Calculated results with some random noise added

When a Si substitutional on Hf neighboring a C substitutional on O in baddeleyite-type HfO2 is calculated with approximate HSE06 (remark: C_O–Si_Hf(+6) has rearranged away from the named sites; C_O–Si_Hf(+6) may not be converged; the host may rearrange around C_O(+6); C_O(+6) may not be converged), the association energy (isolated defects minus complex) for (C_O–Si_Hf)•••••• from C_O•••••• + Si_Hf× is 3 eV.
When a Sr substitutional on La neighboring a Sr substitutional on La in rhombohedral LaAlO3 [R-3c] is calculated with approximate HSE06, the association energy (isolated defects minus complex) for (Sr_La–Sr_La)′′ from Sr_La′ + Sr_La′ is -0.09 eV.
We ran approximate HSE06 on diffusion of the Ca_Ga-V_Ga complex in hexagonal GaN [P6_3mc] (wurtzite, q = -4) (remark: The guest and the vacancy have formal charges of one sign, so they may repel, and be kept together only by the definition) and found that its ΔEm for migration in the (0 0 1) plane is 2.69 eV.
We ran approximate HSE06 on Zr on Si's site next to interstitial H in α-quartz SiO2 [P3221] and found that its association energy (isolated defects minus complex) for Fermi level at the conduction band minimum is 0.62 eV.
When a Si substitutional on Al neighboring a Ga substitutional on Al in θ-Al2O3 [C2/m] is calculated with approximate HSE06, the association energy (isolated defects minus complex) for neutral pair from neutral constituents is 0.55 eV.
When an Al-vacancy complex in diamond cubic Si is calculated with approximate HSE06 (remark: at or just beyond a band edge in HSE06), the Ec − ε(3-/2-) is -0.64 eV.
We ran approximate HSE06 on a Be substitutional on Ga neighboring a Be substitutional on Ga in zinc-blende GaSb [F-43m] and found that its association energy (isolated defects minus complex) for (Be_Ga–Be_Ga)′′ from Be_Ga′ + Be_Ga′ is -0.54 eV.
We ran approximate HSE06 on a vacancy on the B sublattice neighboring a Si substitutional on B in hexagonal BN (remark: Si_B–v_B(-3) may not be converged; Si_B–v_B(-4) may not be converged; at or just beyond a band edge in HSE06) and found that its Ec − ε(4-/3-) is 0.18 eV.
When a C interstitial neighboring substitutional Si in cubic C [Fd-3m] is calculated with approximate HSE06, the association energy (isolated defects minus complex) for (Si_C–C_i)× from Si_C× + C_i× is 1.08 eV.
When a Si substitutional on Ga neighboring a C substitutional on As in CuAu-I ordered InGaAs2 [P-4m2] (compositionally ordered alloy) is calculated with approximate HSE06 (remark: C_As–Si_Ga(0) can rearrange into a lower defect), the association energy (isolated defects minus complex) for neutral pair from neutral constituents is 1.27 eV.
When diffusion of interstitial Li in tetragonal ZrSiO4 [I4_1/amd] (zircon-type, q = +1) is calculated with approximate HSE06, the E_mig along [0 0 1] is 0.05 eV.
We ran approximate HSE06 on a Zn substitutional on Al neighboring a Ga substitutional on Al in 2H-AlN and found that its association energy (isolated defects minus complex) for Fermi level in the middle of the gap is -0.29 eV.
We ran approximate HSE06 on Li on Ga's site next to Li on Ga's site in β-Ga2O3 [C2/m] and found that its association energy (isolated defects minus complex) for (Li_Ga–Li_Ga)′′′ from Li_Ga′′ + Li_Ga′ is 0.17 eV.
When Na migration by the vacancy mechanism in ZnO [P63mc] (wurtzite, on Zn's site, paired with a vacancy of Zn, charge -3) is calculated with approximate r²SCAN (remark: The guest and the vacancy have formal charges of one sign, so they may repel, and be kept together only by the definition), the ΔEm for migration in the (0 0 1) plane is 1.16 eV.
We ran approximate r²SCAN on diffusion of interstitial Sn in tetragonal HfSiO4 [I4_1/amd] (zircon-type, q = +4) and found that its E_mig along [0 0 1] is 1.45 eV.
When a vacancy on the N sublattice neighboring a P substitutional on Si in β-Si3N4 [P6_3/m] is calculated with approximate HSE06 (remark: P_Si–v_N can rearrange into a lower defect), the association energy (isolated defects minus complex) for (P_Si–V_N)•• from P_Si• + V_N• is -0.43 eV.
When an Y substitutional on Zr neighboring a Ti substitutional on Hf in monoclinic HfZrO4 [Pc] (compositionally ordered alloy) is calculated with approximate HSE06 (remark: the host may rearrange around Ti_Hf–Y_Zr(+1)), the ε(0/+) − Ev is 0.48 eV.
We ran approximate HSE06 on interstitial O neighboring substitutional Ga in diamond-cubic Ge [Fd-3m] and found that its association energy (isolated defects minus complex) for Fermi level at the conduction band minimum is 0.15 eV.
When a Si substitutional on Al neighboring a Be substitutional on Al in cubic AlAs is calculated with approximate HSE06, the association energy (isolated defects minus complex) for neutral pair from neutral constituents is 2.46 eV.
We ran approximate r²SCAN on Mg migration by the interstitial mechanism in La2O3 [P-3m1] (hexagonal, charge +2) (remark: The lowest form's or the saddle's largest moves, in the smaller cell and then in HSE06, add up to over 0.8 Å, so HSE06's value is less sure) and found that its ΔEm for migration in the (0 0 1) plane is 1.05 eV.
We ran approximate r²SCAN on Mn migration by the vacancy mechanism in Ir [Fm-3m] (fcc, on Ir's site, paired with a vacancy of Ir) and found that its ΔEm for 3D migration is 2.53 eV.
When a Zn substitutional on Ga neighboring a Mg substitutional on Ga in zinc-blende GaP is calculated with approximate HSE06, the ε(2-/-) − Ev is 0.34 eV.
When diffusion of interstitial Li in monoclinic ZrO2 [P2_1/c] (monoclinic, q = +1) is calculated with approximate r²SCAN, the ΔEm for migration in the (1 0 0) plane is 1.11 eV.
When Hf migration by the vacancy mechanism in TiO2 [P42/mnm] (rutile, on Ti's site, paired with a vacancy of Ti, charge -4) is calculated with approximate HSE06, the E_mig along [0 0 1] is 2.26 eV.